## hexagonal ordered Sr₀.₈₇₅Ca₀.₁₂₅LiAs (space group P6₃/mmc), absolute temperature 300 K
ML-r²SCAN results
frequency below which heat is carried (90%): 120 cm-1

## Rh2GeSi (space group P21/m)
ML-r²SCAN results
vibrational free energy (600 K): -125 meV/atom